Values estimated by a neural network for materials that may not exist

1. orthorhombic Sr2Al3Sn2C4 in C222: ML-r2SCAN shear modulus 52 GPa
2. (1 0 -1) monoclinic C7H8KNO3 surface in P21/c, from the bulk band edges: ML-HSE06 ionization potential 5.91 eV
3. glassy In2O3-Al2O3-ZnO (molar ratio 57.3:24.5:18.2): ML-r2SCAN+rVV10 (remark: a learned potential made the glass) Young's modulus 113 GPa
4. Mg0.1875Zn0.8125O–In0.1875Al0.8125N heterointerface grown on Mg0.25Zn0.75O(0001): ML-HSE06+SOC (remark: this method failed a lab check) electron barrier from the first layer into the second 0.44 eV